# Neural-network predictions for real and hypothetical materials (not calculations)

KMnAs2O7 (space group P-1) was studied in ML-r2SCAN+U, where its estimated minimum direct band gap equals 1.58 eV.

Cd5Si5Sb4P6 (space group P1) was studied in ML-DFT (r2SCAN), where its estimated minimum direct band gap equals 1.21 eV.

Within ML-hybrid DFT (HSE06), Zn3Sb2Se6 (space group I-43m) is found to have an estimated minimum direct band gap of 2.38 eV.

Within ML-hybrid DFT (HSE06), Tl2MnCl2F2 (space group P-1) is found to have an estimated minimum direct band gap of 4.04 eV.

Ga2Ge5Si (space group C2/m) was studied in ML-DFT (r2SCAN), where its estimated minimum direct band gap equals 0.53 eV.

KFeTe2 (space group C2/c) was studied in ML-r2SCAN+rVV10, where its estimated minimum direct band gap equals 0.78 eV.

Rb2HfCl4F2 (space group C2/m) was studied in ML-hybrid DFT (HSE06), where its estimated minimum direct band gap equals 5.79 eV.

Sr2SnSe2O2 (space group P21/m) was studied in ML-hybrid DFT (HSE06), where its estimated minimum direct band gap equals 2.66 eV.

YMnIrO6 (space group R-3) was studied in ML-hybrid DFT (HSE06), where its estimated minimum direct band gap equals 1.37 eV.

Na3AmF8 (space group P-1) was studied in ML-DFT (r2SCAN), where its estimated minimum direct band gap equals 0.97 eV.

SnAl4O7 (space group P-1) was studied in ML-hybrid DFT (HSE06), where its estimated minimum direct band gap equals 4.53 eV.

NiZrNb2O8 (space group C2/c) was studied in ML-hybrid DFT (HSE06), where its estimated minimum direct band gap equals 4.45 eV.

Within ML-hybrid DFT (HSE06), Li2PdO2 (space group Immm) is found to have an estimated minimum direct band gap of 3.59 eV.

Within ML-DFT (r2SCAN), Li2BaF5 (space group P4/mmm) is found to have an estimated minimum direct band gap of 0.62 eV.

Na2BeCl4 (space group Pnma) was studied in ML-r2SCAN0, where its estimated minimum direct band gap equals 8.47 eV.

Within ML-DFT (r2SCAN), YMgO2F (space group R3m) is found to have an estimated minimum direct band gap of 5.08 eV.

Fr2Rb4Cl3F3 (space group I-42m) was studied in ML-hybrid DFT (HSE06), where its estimated minimum direct band gap equals 6.00 eV.

Rb2CaAt2Br2 (space group I4/mmm) was studied in ML-r2SCAN+rVV10, where its estimated minimum direct band gap equals 3.79 eV.

Na2MnCl6 (space group Fm-3m) was studied in ML-hybrid DFT (HSE06), where its estimated minimum direct band gap equals 2.12 eV.

Within ML-hybrid DFT (HSE06), DyBO3 (space group P-1) (remark: 4f levels left out) is found to have an estimated minimum direct band gap of 7.11 eV.

Within ML-hybrid DFT (HSE06), C4H6Ag2Te4N6O13 (space group P-1) is found to have an estimated minimum direct band gap of 3.49 eV.

Within ML-r2SCAN+rVV10, C11H20GaPd (space group P-1) is found to have an estimated minimum direct band gap of 2.54 eV.

Within ML-DFT (r2SCAN), RaV2O6 (space group Pnma) is found to have an estimated minimum direct band gap of 3.07 eV.

Cs7VZn7O8F22 (space group Pbam) was studied in ML-r2SCAN+U, where its estimated minimum direct band gap equals 1.76 eV.